Estimated by a model fitted to DFT

crystal; system; method; remark; result
monoclinic HfO2; Ba replacing a Hf atom next to a vacancy on the Hf site; ML-estimated HSE06; shallow levels aren't counted; transition level above valence band (-2/-4) 2.4 eV
4H-SiC; Sb substituting for C beside Al at a Si site; surrogate HSE06; shallow levels aren't counted; CBM-referenced depth of ε(+2/+1) 2.96 eV